Surrogate-model predictions

orthorhombic Pt2Ge3 (100)/hexagonal close-packed Lu (10-11) junction / ML-r2SCAN+rVV10 / work of separation (WoS) 4.1 J m-2
tetragonal Mo5Ge3 (101)/tetragonal Mo5Si3 (101) junction / ML-r2SCAN+rVV10 / work of separation (WoS) 4.55 J m-2
rhombohedral CdCN2 (11-20)/tetragonal Ag2BaGeS4 (110) junction / ML-r2SCAN+rVV10 / work of separation (WoS) 0.73 J m-2
orthorhombic Ta5B6 (111)/cubic BaSnO3 (100) junction / ML-r2SCAN+rVV10 (remark: this method failed a lab check: work of separation) / work of separation (WoS) 2.49 J m-2
cubic TaIr3 (100)/cubic ZnSe (110) junction / ML-r2SCAN+rVV10 (remark: this method failed a lab check: work of separation) / work of separation (WoS) 2.18 J m-2
B2 LiTl (110)/corundum-type Cr2O3 (01-12) junction / ML-r2SCAN+rVV10 (remark: this method failed a lab check: work of separation) / work of separation (WoS) 1.57 J m-2
orthorhombic Cu2SnTe3 (010)/cubic GaSb (110) junction / ML-r2SCAN+rVV10 (remark: this method failed a lab check: work of separation) / work of separation (WoS) 1.03 J m-2
P63/mmc Hf(10-10) on R-3m KLuS2(0001) / ML-r2SCAN+rVV10 (remark: this method failed a lab check: work of separation) / work of separation (WoS) 0.28 J m-2
monoclinic Ir4Si5 (001)/cubic Ir (110) junction / ML-r2SCAN+rVV10 / work of separation (WoS) 5.23 J m-2
P4/mmm FePd(101) on Pnma Ca2Ge(100) / ML-r2SCAN+rVV10 (remark: this method failed a lab check: work of separation) / work of separation (WoS) 1.87 J m-2
inverse perovskite Ti3AlN (110)/orthorhombic Sr2Ta2O7 (010) junction / ML-r2SCAN+rVV10 (remark: this method failed a lab check: work of separation) / work of separation (WoS) 2.85 J m-2
tetragonal GeO2 (100)/hexagonal SrCuAs (10-12) junction / ML-r2SCAN+rVV10 / work of separation (WoS) 1.16 J m-2
orthorhombic perovskite NaMgF3 (101)/B2 TlCl (100) junction / ML-r2SCAN+rVV10 / work of separation (WoS) 0.32 J m-2
cubic TiIr3 (111)/trigonal CaO2H2 (0001) junction / ML-r2SCAN+rVV10 (remark: this method failed a lab check: work of separation) / work of separation (WoS) 0.6 J m-2
body-centered cubic Nb (110)/cubic BP (110) junction / ML-r2SCAN+rVV10 (remark: this method failed a lab check: work of separation) / work of separation (WoS) 4.33 J m-2
Ba (110) deposited on Ti-terminated Ti2AlC (0001) / ML-r2SCAN+rVV10 (remark: this method has passed no lab check, and failed one on pairs that react) / interfacial cleavage energy 1.8 J m-2
tetragonal WSi2 (110)/tetragonal ZrH2 (101) junction / ML-r2SCAN+rVV10 / work of separation (WoS) 2.92 J m-2
P4/mbm V3B2(110) on P63/mmc Tm(10-11) / ML-r2SCAN+rVV10 / work of separation (WoS) 3.9 J m-2
cubic ThO2 (110)/α-SrTa2O6 (100) junction / ML-r2SCAN+rVV10 / work of separation (WoS) 1.47 J m-2
hexagonal YGa2 (0001)/hexagonal CuS (0001) junction / ML-r2SCAN+rVV10 / work of separation (WoS) 3.98 J m-2
P-6m2 WC(10-10) on Cmc21 SrBi2Ta2O9(100) / ML-r2SCAN+rVV10 (remark: this method failed a lab check: work of separation) / work of separation (WoS) 1.78 J m-2
Pnma SrNbO3(100) on Pm-3m YPt3(110) / ML-r2SCAN+rVV10 / work of separation (WoS) 3.79 J m-2
α-V3S (110)/body-centered cubic Mo (111) junction / ML-r2SCAN+rVV10 / work of separation (WoS) 3.96 J m-2
orthorhombic Pd3B (110)/body-centered cubic Ta (110) junction / ML-r2SCAN+rVV10 / work of separation (WoS) 4.3 J m-2